Neural-network predictions for real and hypothetical materials (not first-principles results):

When Ce₂GeHgO₇Rb [P-1] is calculated with ML-r2SCANh, the electronic contribution to the dielectric constant is 3.98.